To the reader: each result here is what a machine-learned model estimates the named functional would give, not a calculation or measurement. Some random noise has been added.

As for Na(110) on B-ended aluminium diboride-type TiB2(0001) with 1.50 ML of Al where the two meet (remark: this method has passed no lab check, and failed one on pairs that react), the relaxed film-substrate work of separation with ML-r2SCAN+rVV10 comes out at 1.5 J/m².
With the ML-r2SCAN+rVV10 functional, the relaxed separation work for the Sn(100)/lithium niobate-type LiTaO3(11-20) boundary decorated with 4.9e14 B atoms per square centimetre (remark: this method failed a lab check: a work of adhesion's change between two substrates) works out to 0.5 J/m2.
The ML-r2SCAN+rVV10 result for the relaxed work of separation (cost per unit area of detaching the film, with the impurity on the more favourable face) of Cu(001) in contact with SnO2(110) (rutile structure) across an interface containing an amount of F equivalent to 0.38 ML (remark: this method failed a lab check: a work of adhesion's change between two substrates) is about 2.04 J/m².
In the ML-r2SCAN+rVV10 description of the Cu(001)/Mo2N(001) (anti-anatase structure) stack with 3.3 Cr atoms per square nanometre between the layers (remark: this method has passed no lab check, and failed one on pairs that react), the work of adhesion (energy per area to part the interface into relaxed surfaces, leaving the impurity where the energy is lower) is 3.2 J/m².
Our ML-r2SCAN+rVV10 estimate of the work of separation after relaxation for Cu(001) on rock salt-type VN(110) with 10.6 atoms/nm² of Zr between them (remark: this method has passed no lab check, and failed one on pairs that react) is about 4.19 J/m2.
Question: For Pt(111) on lithium niobate-type LiNbO3(11-20) with 3.7 atoms/nm² of C trapped beneath the film (remark: this method failed a lab check: a work of adhesion's change between two substrates), what is the relaxed work of separation (impurity left on the energetically preferred surface) in ML-r2SCAN+rVV10? Answer: about 1.12 J/m2.
According to ML-r2SCAN, the impurity-modified work of separation for the Pt(001)/TiO2(100) (rutile structure) interface after the addition of O at a dose of 1.2e15 cm^-2 (remark: not checked against measurements) equals about 0.1 J/m2.
Based on ML-r2SCAN+rVV10, the relaxed separation work for Ag(001) deposited over H at 6.1 atoms per nm² on SnO2(101) (rutile structure) (remark: this method failed a lab check: a work of adhesion's change between two substrates) is estimated at 0.86 J/m².
In the case of NiAl(110) deposited over Ti at a coverage of 0.43 ML on Sc-ended aluminium diboride-type ScB2(11-21) (remark: not checked against measurements), the work of separation (relaxed separated slabs minus the joined interface, per unit area, with the impurity on its preferred side) from ML-r2SCAN is 3.1 J/m2.
